Estimated by a model fitted to DFT

Crystal	Method	Remark	Work of separation [J/m²]
Cr(110) in contact with LaAlO3(10−14)	ML-estimated r²SCAN+rVV10	this method failed a lab check: a work of adhesion's change between two substrates	1.93
Pd3Sn(100) on monoclinic MoO2(010)	ML-estimated r²SCAN+rVV10	-	1.38
Tl(10-11) on Ni5Ge3(110)	ML-estimated r²SCAN+rVV10	-	1.68
RuAl(110) on CuTe(001)	ML-estimated r²SCAN+rVV10	-	1.47
TlCl(100) on PbS(100)	ML-estimated r²SCAN+rVV10	-	0.27
Nb3B4(001) on AlN(11-20)	ML-estimated r²SCAN+rVV10	this method failed a lab check: work of separation	2.55
Cu2CdSnTe4(001) on Ca4P2O(001)	ML-estimated r²SCAN+rVV10	-	0.85
TiTe2(0001) on ZnSe2(100)	ML-estimated r²SCAN+rVV10	this method failed a lab check: work of separation	0.28
TiO(001) on Co2MnSi(211)	ML-estimated r²SCAN+rVV10	-	2.96
MnAs(10-10) on CuInSe2(103)	ML-estimated r²SCAN+rVV10	this method failed a lab check: work of separation	1.08
La2GeI2(0001) on Mg2Ge(111)	ML-estimated r²SCAN+rVV10	-	0.44
Fm-3m LaS(100) on C2/m Al2O3(100)	ML-estimated r²SCAN+rVV10	this method failed a lab check: work of separation	0.64
CuGaS2(101) on hexagonal BN(0001)	ML-estimated r²SCAN+rVV10	-	0.27
R-3m GeSb2Te4(0001) on Pm-3m Sr3BiN(110)	ML-estimated r²SCAN+rVV10	-	0.73
Pm-3n V3Si(100) on Fm-3m NbN(100)	ML-estimated r²SCAN+rVV10	-	2.96
Nb2B3(111) on TiAl3(101)	ML-estimated r²SCAN+rVV10	-	3.54
P63/mmc InSe(0001) on I41/a NbO2(100)	ML-estimated r²SCAN+rVV10	-	0.3
NaInSe2(10-14) on cubic SrZrO3(100)	ML-estimated r²SCAN+rVV10	-	1.2
Zr3Te(110) on CdCN2(01-12)	ML-estimated r²SCAN+rVV10	this method failed a lab check: work of separation	2.7
Th3N4(0001) on CaI2(0001)	ML-estimated r²SCAN+rVV10	-	0.22
PdSb2(100) on V3S(100)	ML-estimated r²SCAN+rVV10	-	2.31
body-centered cubic W(111) on CaPtF6(01-12)	ML-estimated r²SCAN+rVV10	this method failed a lab check: work of separation	3
Ni3Sn4(100) on Sr2NI(0001)	ML-estimated r²SCAN+rVV10	this method failed a lab check: work of separation	0.63
PtSn(10-10) on MgGeAs2(110)	ML-estimated r²SCAN+rVV10	this method failed a lab check: work of separation	1.47